Crystal, Symmetry, Method, Compression modulus [GPa]
CrKCs₂F₆, P4̄2m, ML-r2SCAN+U, 36
La4Pt3Si, Pmm2, ML-r2SCAN+rVV10, 85
GaK₂O₄, I4₁/amd, ML-r2SCAN+U, 44
RbGa3(SeO3)2F6, P63mc, ML-r²SCAN, 41
NbGe2MoAs3S6, P21/c, ML-r²SCAN, 28
BaZn₂P₂O₈, P2₁, ML-r²SCAN, 57
Ca₂SrC₃O₆, P6₃mc, ML-r²SCAN, 68
Au₅Ca₆P, Immm, ML-r²SCAN, 55
WNbGaO₆, P4̄2₁m, ML-r²SCAN, 231
Zn₂La₂BN₃, P1, ML-r²SCAN, 109
ScWGe2, C2/m, ML-r²SCAN, 141
SrHf3AsPt7, P63/mmc, ML-r2SCAN+rVV10, 164
KFe2AgB2O7, P-1, ML-r2SCAN+U, 60
ZrPtAs, Pnma, ML-GGA-PBEsol, 181
Ni₅GeO, P3̄m1, ML-r²SCAN, 200
Y2Ni3RuGa4, P-4m2, ML-r²SCAN, 126
MgLi₆Te₄, P4₂/nmc, ML-r2SCAN+D4, 26
Hf₂Rb₄B₇N₇F₁₂, Fdd2, ML-r²SCAN, 47
InScSnTe₄, I4̄, ML-r2SCAN+rVV10, 20
HgC₄N₂H₄Cl₂, C2/m, ML-r2SCAN+rVV10, 21
AlGa₃Zr₃, Imm2, ML-r²SCAN, 120
Ca7Mg7Ti2N12, P41212, ML-r²SCAN, 105
Pb₄AuPt₂, R3̄m, ML-r²SCAN, 82
ZrVGe, Cm, ML-r²SCAN, 137